Machine-learning estimates, not calculations

estimated HSE06 predicts that the As_O-In_Zr complex in monoclinic ZrO2 has a binding energy (positive if they attract) (As_O(+5) + In_Zr(-1) → As_O–In_Zr(+4)) of 1.75 eV.
surrogate HSE06 predicts that a complex of substitutional Be on the Al sublattice and Cu substituting for Al in θ-Al2O3 (C2/m) has a binding energy (positive if they attract) (between neutral defects) of 0.44 eV.
ML-predicted HSE06 gives Te on O's site next to Ti on Hf's site in monoclinic HfO2 (P21/c) a stabilization energy of the pair in Te_O(+6) + Ti_Hf(0) → Te_O–Ti_Hf(+6) of 1.32 eV.
ML-HSE06 predicts that B replacing a Zr atom next to substitutional Ga on the Zr sublattice in Hf0.5Zr0.5O2 in hafnia's polar orthorhombic form, with Hf and Zr in alternate (001) planes has a binding energy at E_F = the host's own trapped hole's level of 0.77 eV.